According to ML-r²SCAN+rVV10, CuBi<sub>5</sub>Te<sub>8</sub> (P-42m) has a CBM effective mass of 0.267 m₀.
According to ML-r²SCAN+rVV10, ReH<sub>11</sub>Br<sub>6</sub>N<sub>11</sub> (P4<sub>2</sub>nm) has a CBM effective mass of 11.2 m₀.